Machine-learning estimates, not calculations

We ran surrogate HSE06 on a Cr interstitial defect paired with In on the La site in hexagonal lanthana (remark: shallow levels aren't counted) and found that its (1+/0) CTL above the VBM is 3.67 eV.
We ran surrogate HSE06 on Li on the Hf site paired with F on the O site in ferroelectric orthorhombic hafnia (remark: shallow levels aren't counted) and found that its (2+/1+) CTL above the VBM is 0.47 eV.
We ran ML-predicted HSE06 on the In self-interstitial paired with Re on the In site in indium(III) phosphide (InP) (remark: shallow levels aren't counted) and found that its (2+/1+) CTL above the VBM is 0.54 eV.
We ran estimated HSE06 on La on the Zr site paired with Cu on the Hf site in HZO (HfZrO4) in Pc (an ordered alloy) (remark: shallow levels aren't counted) and found that its (1+/0) CTL above the VBM is 0.57 eV.
We ran surrogate HSE06 on N on O's site next to Si on In's site in InGaZnO4 in P2/m (an ordered alloy) (remark: shallow levels aren't counted) and found that its (4+/3+) CTL above the VBM is 0.52 eV.
We ran ML-estimated HSE06 on N on O's site next to interstitial Cl in ZrSiO4 in I41/amd (remark: shallow levels aren't counted) and found that its (1-/2-) CTL above the VBM is 4.61 eV.
When an O-site vacancy paired with Ag on the In site in bixbyite indium(III) oxide is calculated with surrogate HSE06 (remark: shallow levels aren't counted), the (2+/1+) CTL above the VBM is 0.39 eV.
When Sr on the Si site paired with a Si antisite on the Hf site in hafnium orthosilicate (HfSiO4) in I41/amd is calculated with ML-HSE06 (remark: shallow levels aren't counted), the (1-/2-) CTL above the VBM is 2.52 eV.